# Properties predicted by machine learning for possibly hypothetical materials

CsKTiSe3 [C2/m] by ML-r2SCAN+rVV10 → electron effective mass m* 4.1 mₑ
Ga8Bi3AsO24 [I4mm] by ML-r2SCAN (remark: without LO-TO splitting) → ω_max(Γ) 831 cm⁻¹
Li2EuGeS4 [I-42m], (110) surface plane, from the bulk band edges by ML-r2SCAN → E_vac − E_VBM 3.45 eV
Tl2CdSiTe4 [I-42m], Ag on Cd's site by an ML model of the study of a defect (r2SCAN+rVV10, against HSE06's band edges) (remark: further charges may be stable) → mid-gap defect formation energy in the most favourable chemical-potential limit -0.07 eV
TiRh2Sn2 [Pmmn] by ML-r2SCAN → ρ(300 K) 40.2 micro-ohm cm
SiGe (78.125% Ge)/ZnSSe (37.5% Se) heterostructure on Si0.25Ge0.75(110) by ML-HSE06 with spin–orbit coupling (remark: this method failed a lab check) → conduction-band edge of ZnS0.625Se0.375 above that of Si0.21875Ge0.78125 -0.01 eV
a-CaGeO3/GaSb heterojunction by ML-r2SCAN with hybrid band edges (remark: a learned potential made the glass; this method failed a lab check) → conduction-edge offset (CaGeO3 relative to GaSb) 1.47 eV
amorphous Sr61Si20Al14Y5 oxide by an ML model of a learned potential → mass density 3.97 g/cm³
Sr3Co [R-3c] by ML-r2SCAN → G 9.1 GPa
In0.8125Al0.125Ga0.0625As/AlAs0.4375Sb0.5625 on GaSb(001) by ML-HSE06 with spin–orbit coupling (remark: this method failed a lab check) → valence-band edge of In0.8125Al0.125Ga0.0625As above that of AlAs0.4375Sb0.5625 -0.05 eV
Nb12GaPb4C6 [P4/mmm], (101) surface by ML-r2SCAN → specific surface energy 1.56 J m-2
YNiAl [Pnma], (102) surface by ML-r2SCAN+rVV10 → vacuum work function 3.41 eV
YInO3/BaTiO3 heterostructure on SrZr0.75Hf0.25O3(001) by an ML model of a dielectric-dependent hybrid with spin–orbit coupling (remark: this method failed a lab check) → conduction-band edge of BaTiO3 above that of YInO3 -1.33 eV
Ag2UO2(PO4)2 [C2/m] by ML-r2SCAN+D4 → estimated band gap Eg 0.73 eV
YTaRu4Ge2 [P4/mmm] by ML-r2SCAN → G 103 GPa
SiSn (3.125% Sn)/SiGe (68.75% Ge) heterostructure on Si(001) by ML-HSE06 with spin–orbit coupling (remark: this method failed a lab check) → conduction-band edge of Si0.3125Ge0.6875 above that of Si0.96875Sn0.03125 0.25 eV